Predictions of a model fitted to DFT for materials that may not exist

Compound	Space group	Functional	Hole-polaron mass m_pol [m_e]
La₃Zn₂BAs₂O₅	Pnma, #62	ML-DFT-r2SCAN	0.80
Y₃ONS₂	C2/m, #12	ML-DFT-r2SCAN	2.49
Al₅In₂As₇	R3m, #160	ML-DFT-r2SCAN	0.67
Sr2Li9MgSb5	P4/nmm	ML-r2SCAN+rVV10 and r2SCAN	0.44
Sr2B2O5	P21/m	ML-DFT-r2SCAN	11.0
Gd₂Ag₂O₂SeS	P4mm, #99	ML-DFT-r2SCAN	1.39
Ca₄Zr₃S₁₀	I4/mmm, #139	ML-r2SCAN+rVV10 and r2SCAN	1.22
SrZnO2	Pna21	ML-DFT-r2SCAN	10.1
PdAuGa₂I₄	I-4, #82	ML-r2SCAN+rVV10 and r2SCAN	1.00
Li3Y2PuS6	C2/m	ML-DFT-r2SCAN	6.4
Ag2Al2TeS3	C2	ML-DFT-r2SCAN	1.07
Sr₃SmRhS₆	R-3c, #167	ML-DFT-r2SCAN	2.85
Cs4ZnCu2HgCl12	P-3	ML-r2SCAN+rVV10 and r2SCAN	4.4
Sr₃MgTa₂O₉	P-3m1, #164	ML-DFT-r2SCAN	5.7
BaSiN₂	Cmce, #64	ML-DFT-r2SCAN	2.39
beta-ZrNI	-	ML-r2SCAN+rVV10 and r2SCAN	0.78